Surrogate-model predictions

Crystal & Space group & System & Method & Result \\
\hline
monoclinic HfO2 & - & Cu at an interstitial site adjacent to Hf-site W (Cu_i–W_Hf) & estimated HSE06 & binding energy of the complex for Fermi level at the host's own trapped hole's level (positive if bound) -1.19 eV \\
c-In2O3 & - & Fe at an interstitial site adjacent to O-site Se (Fe_i–Se_O) & estimated HSE06 & binding energy of the complex for Fermi level at the conduction band minimum (positive if bound) 0.16 eV \\
zinc-blende SiGe & - & Ge-site Y adjacent to Ge-site C (Y_Ge–C_Ge), an ordered alloy & surrogate HSE06 & binding energy of the complex for Fermi level at the valence band maximum (positive if bound) 0.69 eV \\
wurtzite GaN & P63mc & F on N's site next to interstitial Be & ML-HSE06 & binding energy of the complex for Fermi level at the valence band maximum (positive if bound) -1.8 eV \\